Properties predicted by machine learning for materials that may not exist (not first-principles results):

Compound, Theory, Remark, Result
interface of ZnTe0.125Se0.875 with ZnTe0.3125Se0.6875 grown on Ge(110), ML-HSE06 + SOC, this method failed a lab check, valence band offset (ZnSe0.875Te0.125 relative to ZnSe0.6875Te0.3125) -0.31 eV
interface of In0.6875Al0.25Ga0.0625Sb with Hg0.5Cd0.5Se0.1875Te0.8125 grown on CdS0.1875Te0.8125(110), ML-HSE06 + SOC, this method failed a lab check, valence band offset (In0.6875Al0.25Ga0.0625Sb relative to Hg0.5Cd0.5Se0.1875Te0.8125) 0.37 eV
interface of Ga0.6875Al0.3125As with Al0.5625In0.4375As grown on InP(001), ML-HSE06 + SOC, this method failed a lab check, valence band offset (Al0.3125Ga0.6875As relative to In0.4375Al0.5625As) 0.31 eV
interface of Hg0.625Mg0.375S0.8125Se0.1875 with CdS0.25Se0.6875Te0.0625 grown on ZnTe(001), ML-HSE06 + SOC, this method failed a lab check, valence band offset (Hg0.625Mg0.375S0.8125Se0.1875 relative to CdS0.25Se0.6875Te0.0625) -0.13 eV
Zn0.375Cd0.625Se/MgS0.5Se0.5 on Zn0.625Cd0.375Se(001), ML-HSE06 + SOC, this method failed a lab check, valence band offset (Zn0.375Cd0.625Se relative to MgS0.5Se0.5) 1.12 eV
interface of In0.125Al0.8125Ga0.0625N with Ga0.9375Al0.0625N grown on Al0.1875Ga0.8125N(0001), ML-HSE06 + SOC, this method failed a lab check, valence band offset (In0.125Al0.8125Ga0.0625N relative to Al0.0625Ga0.9375N) -0.38 eV
interface of Sn0.09375Ge0.90625 with GaSb0.5As0.5 grown on Ge(110), ML-HSE06 + SOC, this method failed a lab check, valence band offset (Ge0.90625Sn0.09375 relative to GaAs0.5Sb0.5) 0.17 eV
interface of ZnTe0.5S0.5 with In0.1875Al0.75Ga0.0625As0.25Sb0.75 grown on InP(001), ML-HSE06 + SOC, this method failed a lab check, valence band offset (ZnS0.5Te0.5 relative to In0.1875Al0.75Ga0.0625As0.25Sb0.75) -0.91 eV
interface of In0.75Al0.0625Ga0.1875P with AlP grown on In0.25Ga0.75As(001), ML-HSE06 + SOC, this method failed a lab check, valence band offset (In0.75Al0.0625Ga0.1875P relative to AlP) 0.26 eV
interface of GaSb0.8125As0.1875 with In0.625Ga0.375As0.125P0.875 grown on GaAs(001), ML-HSE06 + SOC, this method failed a lab check, valence band offset (GaAs0.1875Sb0.8125 relative to In0.625Ga0.375As0.125P0.875) 1.26 eV
Hg0.1875Cd0.8125Se/InAs0.9375P0.0625 on GaSb(001), ML-HSE06 + SOC, this method failed a lab check, valence band offset (Hg0.1875Cd0.8125Se relative to InAs0.9375P0.0625) -0.59 eV
interface of Ga0.0625In0.9375As with In0.125Al0.5Ga0.375As0.25Sb0.75 grown on In0.6Ga0.4As(001), ML-HSE06 + SOC, this method failed a lab check, valence band offset (In0.9375Ga0.0625As relative to In0.125Al0.5Ga0.375As0.25Sb0.75) -0.36 eV